Properties predicted by machine learning for possibly hypothetical materials (not simulated directly).

Within ML-r²SCAN+rVV10, Ga(010) on Ti-ended Ti5Si3(10−11) (Mn5Si3 structure) (remark: this method failed a lab check) is found to have an ideal work of separation of 2.8 J m-2.
Within ML-r²SCAN+rVV10, Ir(111) on InTaO4(010) (wolframite structure) (remark: this method failed a lab check) is found to have an ideal work of separation of 1.5 J m-2.
Within ML-r²SCAN+rVV10, the Y(0001)/InTaO4(010) interface (remark: this method failed a lab check) is found to have an ideal work of separation of 3.3 J m-2.
Within ML-r²SCAN+rVV10, the Pd(111)/PtSi(111) interface (remark: this method failed a lab check) is found to have an ideal work of separation of 3.6 J m-2.
the Pb(001)/LiAlO2(100) interface was studied in ML-r²SCAN+rVV10 (remark: this method failed a lab check), where its ideal work of separation equals 0.3 J m-2.
the K(110)/LiNbO3(11−20) interface was studied in ML-r²SCAN+rVV10 (remark: this method failed a lab check), where its ideal work of separation equals 0.7 J m-2.
the Ta(110)/Hf-terminated HfB2(0001) interface was studied in ML-r²SCAN+rVV10 (remark: this method failed a lab check), where its ideal work of separation equals 4.9 J m-2.
Within ML-r²SCAN+rVV10, Ba(110) on WO3(−101) (monoclinic tungsten trioxide structure) (remark: this method failed a lab check) is found to have an ideal work of separation of 2.7 J m-2.
TiAl(101) on RhSi(110) (FeSi structure) was studied in ML-r²SCAN+rVV10 (remark: this method failed a lab check), where its ideal work of separation equals 3.3 J m-2.
Within ML-r²SCAN+rVV10, the Au(111)/LiGaO2(100) interface (remark: this method failed a lab check) is found to have an ideal work of separation of 1.3 J m-2.
Within ML-r²SCAN+rVV10, the Ni(111)/WSi-terminated W5Si3(110) interface (remark: this method failed a lab check) is found to have an ideal work of separation of 4.8 J m-2.
the Zn(0001)/LiYF4(101) interface was studied in ML-r²SCAN+rVV10 (remark: this method failed a lab check), where its ideal work of separation equals 0.3 J m-2.
the TiAl(101)/CeO2(111) interface was studied in ML-r²SCAN+rVV10 (remark: this method failed a lab check), where its ideal work of separation equals 2.5 J m-2.
Within ML-r²SCAN+rVV10, the La(111)/BaF2(110) interface (remark: this method failed a lab check) is found to have an ideal work of separation of 0.7 J m-2.
Within ML-r²SCAN+rVV10, Sn(100) on Sr-ended SrVO3(001) (cubic perovskite structure) (remark: this method failed a lab check) is found to have an ideal work of separation of 0.7 J m-2.
the Os(0001)/ZnO(10−10) interface was studied in ML-r²SCAN+rVV10 (remark: this method failed a lab check), where its ideal work of separation equals 1.9 J m-2.
Within ML-r²SCAN+rVV10, the Ga(010)/LiAlO2(100) interface (remark: this method failed a lab check) is found to have an ideal work of separation of 0.3 J m-2.
Within ML-r²SCAN+rVV10, the Cd(0001)/W5Si3(101) interface (remark: this method failed a lab check) is found to have an ideal work of separation of 2.0 J m-2.
Within ML-r²SCAN+rVV10, the Ni(001)/InTaO4(−111) interface (remark: this method failed a lab check) is found to have an ideal work of separation of 1.7 J m-2.
Within ML-r²SCAN+rVV10, Pd(001) on Mg2SiO4(100) (olivine structure) (remark: this method failed a lab check) is found to have an ideal work of separation of 1.1 J m-2.
Within ML-r²SCAN+rVV10, CuZn(110) on TiO2(101) (anatase structure) (remark: this method failed a lab check) is found to have an ideal work of separation of 0.7 J m-2.
Within ML-r²SCAN+rVV10, the Tl(0001)/LiTaO3(10−10) interface (remark: this method failed a lab check) is found to have an ideal work of separation of 0.4 J m-2.
the Cu(111)/LiCl(110) interface was studied in ML-r²SCAN+rVV10 (remark: this method failed a lab check), where its ideal work of separation equals 0.5 J m-2.
Within ML-r²SCAN+rVV10, the CuAu(101)/Mo-terminated Mo3Si(110) interface (remark: this method failed a lab check) is found to have an ideal work of separation of 3.5 J m-2.